Surrogate-model predictions

zincblende Si0.5Ge0.5, Sb_Si-Mn_i pair, ordered mixed crystal by estimated HSE06 → binding energy (positive if they attract) (Sb_Si(+1) + Mn_i(0) + e⁻ → Sb_Si–Mn_i(0)) 0.26 eV
α-Al2O3 (R-3c), Fe on Al's site next to interstitial Cl by ML-HSE06 → binding energy (positive if they attract) (between neutral defects) 0.94 eV